Estimated by a model fitted to DFT

- cubic Nb (111)/cubic TiNiSn (110) junction: estimated r2SCAN+rVV10 (remark: this method failed a lab check: work of separation) work of separation 3.55 J/m²
- I-42d CdSnP2(101) on F-43m InP(110): estimated r2SCAN+rVV10 work of separation 0.97 J/m²
- cubic Al (100)/monoclinic Pt<sub>3</sub>Si (11-1) junction: estimated r2SCAN+rVV10 work of separation 3.76 J/m²
- orthorhombic BiVO<sub>4</sub> (010)/orthorhombic YAlO<sub>3</sub> (100) junction: estimated r2SCAN+rVV10 work of separation 1.34 J/m²
- hexagonal Tl (0001)/hexagonal AuSn (10-11) junction: estimated r2SCAN+rVV10 work of separation 1.23 J/m²
- Pnnm Bi2O2S(110) on R-3 BaSnF6(11-20): estimated r2SCAN+rVV10 work of separation 0.33 J/m²
- cubic TbMg (100)/tetragonal Sn (100) junction: estimated r2SCAN+rVV10 work of separation 2.41 J/m²
- tetragonal Nb<sub>3</sub>Si<sub>2</sub> (100)/tetragonal Bi<sub>2</sub>MgO<sub>6</sub> (100) junction: estimated r2SCAN+rVV10 (remark: this method failed a lab check: work of separation) work of separation 5.7 J/m²
- P-4m2 AlInAs2(112) [zincblende (110)] on Fm-3m Rb2Se(110): estimated r2SCAN+rVV10 work of separation 0.64 J/m²
- P4/mmm MnAl(001) on Cmcm LaRh(111): estimated r2SCAN+rVV10 work of separation 2.58 J/m²
- CoAl(110) on ScPO4(100) (zircon structure): estimated r2SCAN+rVV10 (remark: this method failed a lab check: a work of adhesion's change between two substrates) work of separation 0.62 J/m²
- Pnnm Zr2Se(100) on Cmcm ScGe(010): estimated r2SCAN+rVV10 work of separation 1.81 J/m²
- I4/mcm W2B(001) on Fm-3m Ir(100): estimated r2SCAN+rVV10 work of separation 7.55 J/m²
- cubic NbRh<sub>3</sub> (111)/tetragonal NbP (001) junction: estimated r2SCAN+rVV10 work of separation 4.77 J/m²
- orthorhombic ZrTe<sub>5</sub> (010)/rhombohedral Ba<sub>2</sub>NF (0001) junction: estimated r2SCAN+rVV10 (remark: this method failed a lab check: work of separation) work of separation 0.51 J/m²
- Ag (111)–La-terminated La<sub>2</sub>SiO<sub>5</sub> (010) (X1 oxyorthosilicate type) interface: estimated r2SCAN+rVV10 (remark: this method failed a lab check: a work of adhesion's change between two substrates) work of separation 0.88 J/m²